Estimates for ideal, clean interfaces

Fm-3m Au(100) on R-3m KErS2(10-14)
functional: estimated r2SCAN+rVV10
remark: this method failed a lab check: work of separation
work of separation W_sep: 1 J m⁻²

LaPO4 (001) with a Ni (001) overlayer
functional: estimated r2SCAN+rVV10
remark: this method failed a lab check: a work of adhesion's change between two substrates
work of separation W_sep: 1.1 J m⁻²

Fm-3m Co2FeAl (110)/Cmcm Fe3Al2Si4 (010)
functional: estimated r2SCAN+rVV10
work of separation W_sep: 3.4 J m⁻²

P6/mmm TaB2 (10-11)/F-43m BeS (110)
functional: estimated r2SCAN+rVV10
remark: this method failed a lab check: work of separation
work of separation W_sep: 0.7 J m⁻²

Fm-3m HfN (100)/I4/m XeIF7 (001)
functional: estimated r2SCAN+rVV10
remark: this method failed a lab check: work of separation
work of separation W_sep: 4.2 J m⁻²

P-6m2 MoP(0001) on C2/m NbAs2(20-1)
functional: estimated r2SCAN+rVV10
work of separation W_sep: 4.1 J m⁻²

Im-3m Na (110)/Aea2 Si2CN4 (100)
functional: estimated r2SCAN+rVV10
remark: this method failed a lab check: work of separation
work of separation W_sep: 1.1 J m⁻²

Pm-3m ScPt3 (110)/P-421c Pd4Se (100)
functional: estimated r2SCAN+rVV10
work of separation W_sep: 3.7 J m⁻²

Cmcm BaPd (010)/Fm-3m BaF2 (110)
functional: estimated r2SCAN+rVV10
remark: this method failed a lab check: work of separation
work of separation W_sep: 0.7 J m⁻²

polar orthorhombic hafnia-structured ZrO2 (210) with a Cu (001) overlayer
functional: estimated r2SCAN+rVV10
remark: this method failed a lab check: a work of adhesion's change between two substrates
work of separation W_sep: 1.2 J m⁻²

P63/mcm Hf5Si3 (0001)/P63/mmc Ti2AlN (0001)
functional: estimated r2SCAN+rVV10
work of separation W_sep: 4.5 J m⁻²

LaGaO3 (010) with a CuPd (110) overlayer
functional: estimated r2SCAN+rVV10
remark: this method failed a lab check: a work of adhesion's change between two substrates
work of separation W_sep: 1.9 J m⁻²

Pm-3n Nb3Au (111)/P-3m1 PtSe2 (0001)
functional: estimated r2SCAN+rVV10
work of separation W_sep: 2.6 J m⁻²

P4/mmm NbIr (110)/P63/mmc Ti2GaC (0001)
functional: estimated r2SCAN+rVV10
work of separation W_sep: 5.1 J m⁻²

Fdd2 Y3Ge5 (001)/P42/mnm GeO2 (100)
functional: estimated r2SCAN+rVV10
remark: this method failed a lab check: work of separation
work of separation W_sep: 0.9 J m⁻²

I41/amd Mo2N (101)/F-43m AlP (111)B
functional: estimated r2SCAN+rVV10
remark: this method failed a lab check: work of separation
work of separation W_sep: 3.1 J m⁻²

P2/c GdTaO4 (001)/F-43m BN (110)
functional: estimated r2SCAN+rVV10
work of separation W_sep: 1.4 J m⁻²

Fm-3m NbC (100)/Pm-3n V3Sb (100)
functional: estimated r2SCAN+rVV10
work of separation W_sep: 2.9 J m⁻²

Fm-3m Al (100)/I4/mmm SrGa4 (101)
functional: estimated r2SCAN+rVV10
work of separation W_sep: 1.7 J m⁻²

Fddd TiGe2(111) on P63/mmc MnSb(10-10)
functional: estimated r2SCAN+rVV10
work of separation W_sep: 1.5 J m⁻²

Pbcn W2C (111)/P21/m Zn3Mo2O9 (101)
functional: estimated r2SCAN+rVV10
remark: this method failed a lab check: work of separation
work of separation W_sep: 2 J m⁻²

V-ended VB2 (0001) with an Al (001) overlayer
functional: estimated r2SCAN+rVV10
remark: this method has passed no lab check, and failed one on pairs that react
work of separation W_sep: 4.3 J m⁻²

Pm-3m PdCu3 (100)/C2/c YNbO4 (010)
functional: estimated r2SCAN+rVV10
remark: this method failed a lab check: work of separation
work of separation W_sep: 1 J m⁻²

Pm-3m Fe4N(110) on P4/mmm MnPt(101)
functional: estimated r2SCAN+rVV10
work of separation W_sep: 3.6 J m⁻²